A machine-learned model estimated all of the following values to approximate the stated functional; they are not calculations or measurements. Some random noise has been added.

The table lists the ML-estimated DFT-r2SCAN work of separation for Be(0001) on Nb-terminated NbB2(0001) with 13.7 atoms of oxygen per square nanometre where the two meet (remark: not checked against measurements) as about 1.1 J/m².
Our ML-estimated DFT-r2SCAN estimate of the impurity-modified work of separation for the RuAl(110)-on-WB(112) interface carrying 11.7 atoms/nm² of carbon (remark: not checked against measurements) is 2.6 J/m².
Method: ML-estimated DFT-r2SCAN; property: relaxed film-substrate work of separation; structure: Rh(111) deposited over 5.1 atoms of chlorine per square nanometre on corundum-type In2O3(0001) (remark: not checked against measurements); value: 0.1 J/m².
For Os(0001) deposited over 1.0e15 atoms/cm² of hydrogen on Ni2Si(210) (remark: not checked against measurements), we find the ML-estimated DFT-r2SCAN relaxed work of separation (impurity left on the energetically preferred surface) to be 2.2 J/m².
The ML-estimated r2SCAN+rVV10 number for the separation energy per unit area (after relaxation, impurity kept on the side that minimizes the energy) of SnO2(110) covered first with 7.0e14 atoms/cm² of sulfur and then with Au(111) (remark: this method failed a lab check: a work of adhesion's change between two substrates) is about 0.50 J/m².
Q: What is the ML-estimated DFT-r2SCAN relaxed separation work (lower of the values for leaving the impurity on the film or on the substrate) for the TiN(001)/TiO2-terminated SrTiO3(001) interface with nitrogen at 0.19 monolayer coverage (remark: not checked against measurements)? A: about 0.9 J/m².
For a layer of TiAl(101) on a substrate of Hf-terminated SrHfO3(101) with a sheet density of 1.4e15 oxygen atoms per cm² sandwiched between them (remark: this method failed a lab check: a work of adhesion's change between two substrates), the interfacial work of separation at the ML-estimated r2SCAN+rVV10 level of theory is 1.8 J/m².
The film-substrate work of separation (including relaxation, with the impurity remaining on the surface where it is more stable) that ML-estimated DFT-r2SCAN assigns to the Ni(001)/Ta-terminated ε-TaN-type TaN(0001) boundary decorated with fluorine at 1/3 monolayer coverage (remark: not checked against measurements) is 2.19 J/m².
For Sn(100)/OsB2(210) with sulfur at an areal density of 11.7 nm^-2 between film and substrate (remark: this method has passed no lab check, and failed one on pairs that react), ML-estimated r2SCAN+rVV10 gives the impurity-modified work of separation as 0.65 J/m².
For NiSi(011) coated with Cu(001), with a sheet density of 5.3e14 fluorine atoms per cm² at the boundary (remark: not checked against measurements), the relaxed work of adhesion expected from ML-estimated DFT-r2SCAN is 0.5 J/m².
ML-estimated r2SCAN+rVV10 predicts the impurity-modified work of separation for an overlayer of CoAl(110) on LiAlO2(100) with boron at a coverage of 0.56 ML at the buried interface (remark: this method failed a lab check: a work of adhesion's change between two substrates) to be 0.5 J/m².
